1. SmTe3 (Cmcm): ML-r²SCAN+rVV10 elastic tensor component C66 13.5 GPa
2. Cu2Ag3Rh2 (I4/mmm): ML-r2SCAN elastic tensor component C66 45.3 GPa
3. CoIr5 (Cm): ML-r2SCAN elastic tensor component C66 145.2 GPa
4. ThPbO4 (I4_1/a): ML-r2SCAN elastic tensor component C66 58.7 GPa
5. Rh4NiPd (I422): ML-r2SCAN elastic tensor component C66 133.1 GPa
6. AlAuGe (Ima2): ML-r2SCAN elastic tensor component C66 25.8 GPa
7. HfSnO4 (Cmmm): ML-r2SCAN elastic tensor component C66 41.4 GPa
8. La4PtNi3 (Pmm2): ML-r2SCAN elastic tensor component C66 16.7 GPa
9. Nb3Pt (Pnma): ML-r2SCAN elastic tensor component C66 73.1 GPa
10. SrCdPd (C2/m): ML-r2SCAN elastic tensor component C66 20.2 GPa
11. Sn5Sc4Al (P4/mmm): ML-r2SCAN elastic tensor component C66 51.0 GPa
12. Rh3PdTi4 (I4/mmm): ML-r2SCAN elastic tensor component C66 38.1 GPa
13. Ce2MgIr4Sn3 (P-4m2): ML-r2SCAN elastic tensor component C66 39.1 GPa
14. Sc2AlCrS6 (C2/c): ML-r2SCAN elastic tensor component C66 43.6 GPa
15. Y4GaSn4S4 (Pm): ML-r²SCAN+rVV10 elastic tensor component C66 53.4 GPa
16. Pd8NiSb2 (Immm): ML-r2SCAN elastic tensor component C66 59.4 GPa
17. La2Zn3Ga3 (Pmmm): ML-r2SCAN elastic tensor component C66 43.1 GPa
18. Ba3Ge3Bi4Sb2O24 (C2/c): ML-r2SCAN elastic tensor component C66 54.5 GPa
19. CaCN2 (Pnma): ML-r2SCAN elastic tensor component C66 22.5 GPa
20. ordered In0.5Al0.5O (Fdd2): ML-r²SCAN+rVV10 elastic tensor component C66 43.6 GPa
21. Er2Mg2Ru (I4/mmm): ML-r2SCAN elastic tensor component C66 31.3 GPa
22. La2TlBW2O10 (P4_1): ML-r2SCAN elastic tensor component C66 40.7 GPa
23. VMoF8 (C2/m): ML-r²SCAN+U elastic tensor component C66 17.5 GPa
24. SrIn2Ir (Cmcm): ML-r2SCAN elastic tensor component C66 22.4 GPa
25. PrAl3(BO3)4 (C2/c): ML-r2SCAN elastic tensor component C66 105.2 GPa
26. Mg4Zn5 (I4/mmm): ML-r2SCAN elastic tensor component C66 14.6 GPa
27. As4Ir4Se3S (C2/m): ML-r2SCAN elastic tensor component C66 99.7 GPa
28. Dy6Hf6Zr9Mn5Si13 (Cmmm): ML-r2SCAN elastic tensor component C66 87.8 GPa
29. SrCo2B2N (I4/mmm): ML-r2SCAN elastic tensor component C66 137.5 GPa
30. SrCoPdAs2 (I-4m2): ML-r2SCAN elastic tensor component C66 38.2 GPa
31. Sr3Au4Ga4 (Immm): ML-r2SCAN elastic tensor component C66 24.4 GPa
32. PdNi2Au2Zn2 (C2/m): ML-r2SCAN elastic tensor component C66 63.5 GPa